Approximate values from a learned model for known or invented materials.

Calculations on Y5Sn3 deposited on 3C-SiC (100) with ML-DFT (r2SCAN) yield an interface energy per unit area of 1.68 J m-2.
Calculations on the monolayer MoS2/B0.9P0.1O1.6 interface with ML-r2SCAN with hybrid band edges (remark: a learned potential made the glass; this method failed a lab check) yield an electron barrier height of 3.65 eV.
With ML-hybrid DFT (HSE06), we obtain for Ba2NdSbSe6 (R-3) a high-frequency relative permittivity of 8.3.
With ML-HSE06 + spin-orbit coupling, we obtain for In0.6875Ga0.3125As0.75P0.25/In0.125Al0.875As0.125P0.875 on In0.375Al0.625As(001) (remark: this method failed a lab check) a valence band offset of In0.6875Ga0.3125As0.75P0.25 with respect to In0.125Al0.875As0.125P0.875 of 0.56 eV.